None of the values below was calculated or measured; each is a machine-learned estimate of what the named method would yield. Some random noise has been added.

Modelling the H interstitial and Sb occupying one O site on neighbouring sites in orthorhombic Si2N2O with ML-HSE06, one finds that the pair binding energy (energy of the isolated neutral defects minus that of the neutral pair) is about 3.7 eV.
For the neutral complex binding energy for rock-salt MgO with Te substituting for O sitting right next to the C-on-O substitution, the ML-HSE06 value is 1.42 eV.
Estimated defect-pair binding energy for the Co_i defect trapped at a vacant O site in wurtzite BeO (remark: all defects neutral) (ML-HSE06): 3.6 eV.
Going by ML-HSE06, the pair binding energy for Bi occupying one Si site and Nb occupying one Si site side by side in SiC (F-43m) (remark: all defects neutral) should be 0.75 eV.
Property: association energy (energy released on pairing, with all species neutral); system: a single Zr adatom immediately neighbouring As at a site normally held by Se in monolayer WSe2; ML-HSE06 value: about 1.24 eV.
